Estimates, from a fitted model

# ML-estimated formation enthalpy [eV/at.]; ML-estimated thermal conductivity [W/(m K)]; ML-estimated Debye temperature [K]; ML-estimated melting point [kelvin]; ML-estimated atomic volume Ω [Å³]
YGe<sub>3</sub>: -0.53, 19.8, 326, 1200, 19.80
Ba<sub>2</sub>CuCl<sub>6</sub>: -2.18, 0.91, 198, 960, 26.2
NaTbF<sub>4</sub>: -3.99, 4.12, 375, 1200, 12.92
Lu3Co2C8N15: -0.42, 4.40, 361, 1200, 13.65
B<sub>4.222</sub>C<sub>0.75</sub>Sn<sub>0.25</sub>: -0.07, 39.3, 1096, 2300, 8.32
LiCo<sub>2</sub>O<sub>2</sub> (space group Pnma, #62): -1.39, 5.8, 428, 1400, 10.05
NaBiCr<sub>2</sub>O<sub>8</sub>: -1.69, 1.59, 319, 1000, 13.50
Hf<sub>5</sub>Pb<sub>3</sub>: -0.36, 5.1, 181, 1900, 22.6